Approximate values from a learned model (not simulated directly).

Q: What does ML-r2SCAN+rVV10 give for the P-3m1 MgBr2(0001)/C2/m Sb2AsS2(20-1) interface (remark: this method failed a lab check)?
A: The ideal work of separation (W_sep) is 0.22 J/m2.